Estimated by a model fitted to DFT

When Pm-3m Cu3Au(100) on Pm-3m Ba3SnO(110) is calculated with ML-estimated r2SCAN+rVV10, the work of separation is 1.29 J/m².
When P4/mmm NbIr(100) on Pnma LaRhO3(001) is calculated with ML-estimated r2SCAN+rVV10 (remark: this method failed a lab check: work of separation), the work of separation is 4.48 J/m².
When the AlInAs₂(100) [zincblende (110)]/Xe(111) interface is calculated with ML-estimated r2SCAN+rVV10, the work of separation is 0.17 J/m².
We ran ML-estimated r2SCAN+rVV10 on I4/mcm CoSn2(101) on Im-3m Nb(111) and found that its work of separation is 3.23 J/m².
We ran ML-estimated r2SCAN+rVV10 on the NdSe(100)/Se(101̄0) interface (remark: this method failed a lab check: work of separation) and found that its work of separation is 1.54 J/m².
When the Zr₅Al₃C(101̄0)/MgCu₂(110) interface is calculated with ML-estimated r2SCAN+rVV10, the work of separation is 2.98 J/m².
When P42/nmc ZrO2(100) on Ibam Na3AgO2(001) is calculated with ML-estimated r2SCAN+rVV10, the work of separation is 1.13 J/m².
When the InBi(001)/Ca₃SnO(100) interface is calculated with ML-estimated r2SCAN+rVV10 (remark: this method failed a lab check: work of separation), the work of separation is 0.88 J/m².
We ran ML-estimated r2SCAN+rVV10 on Pnma ZrPtGe(001) on Im-3m Mo(111) and found that its work of separation is 4.01 J/m².
When the IrO₂(110)/LaZn(110) interface is calculated with ML-estimated r2SCAN+rVV10, the work of separation is 4.28 J/m².
We ran ML-estimated r2SCAN+rVV10 on Fd-3m NdPt2(110) on P21/c Ca3WO6(010) (remark: this method failed a lab check: work of separation) and found that its work of separation is 2.01 J/m².
We ran ML-estimated r2SCAN+rVV10 on Sc(0001) bonded to Si-terminated Ti₃SiC₂(0001) (remark: this method has passed no lab check, and failed one on pairs that react) and found that its work of separation is 4.15 J/m².